Estimated by a model fitted to DFT

With ML-r2SCAN+rVV10, we obtain for Fm-3m Au(100) on I4/mcm Mo2B(101) a W_sep of 3.47 J/m².

Calculations on Pm-3m YPd3(111) on P3121 GeO2(10-10) with ML-r2SCAN+rVV10 (remark: this method failed a lab check: work of separation) yield a W_sep of 3.09 J/m².

Calculations on P63/mmc Ti3SiC2(10-12) on P4/nmm CuMnAs(100) with ML-r2SCAN+rVV10 yield a W_sep of 2.45 J/m².

With ML-r2SCAN+rVV10, we obtain for a film of Ca(111) on Ta3N5(110) (remark: this method failed its lab check) a W_sep of 1.88 J/m².

With ML-r2SCAN+rVV10, we obtain for a film of Sc(0001) on NiSi(210) (remark: this method has passed no lab check, and failed one on pairs that react) a W_sep of 3.79 J/m².

With ML-r2SCAN+rVV10, we obtain for Im-3m V(110) grown on P4/nmm NdOCl(001) (remark: this method failed a lab check: work of separation) a W_sep of 0.86 J/m².

With ML-r2SCAN+rVV10, we obtain for I4/mmm Gd2BiO2(101) on I-42d CuInTe2(110) (remark: this method failed a lab check: work of separation) a W_sep of 0.76 J/m².

With ML-r2SCAN+rVV10, we obtain for Cmcm NiB(010) grown on P-3m1 SrMg2As2(0001) (remark: this method failed a lab check: work of separation) a W_sep of 1.25 J/m².

Calculations on P4/nmm TaMoN(001) grown on I4/m CsAgO(110) with ML-r2SCAN+rVV10 (remark: this method failed a lab check: work of separation) yield a W_sep of 0.82 J/m².

Calculations on Pnma TiB(101) grown on P21/m ZrTe3(001) with ML-r2SCAN+rVV10 yield a W_sep of 2.49 J/m².

With ML-r2SCAN+rVV10, we obtain for C2/c BiVO4(010) grown on P63/mmc WSe2(0001) a W_sep of 0.32 J/m².

With ML-r2SCAN+rVV10, we obtain for Cc Cu2SiS3(010) grown on R-3m Sr2NBr(10-11) a W_sep of 0.61 J/m².

Calculations on P-3m1 PtSe2(0001) grown on I-42d AgGaS2(110) with ML-r2SCAN+rVV10 (remark: this method failed a lab check: work of separation) yield a W_sep of 0.28 J/m².

With ML-r2SCAN+rVV10, we obtain for P6/mmm HfB2(10-11) grown on Im-3m Ta(111) a W_sep of 4.33 J/m².

Calculations on P63/mmc Zr3Al3C5(0001) grown on Pbcn W2C(101) with ML-r2SCAN+rVV10 yield a W_sep of 3.58 J/m².

With ML-r2SCAN+rVV10, we obtain for I4/mmm In(110) grown on P4/mmm TaRu(110) a W_sep of 2.79 J/m².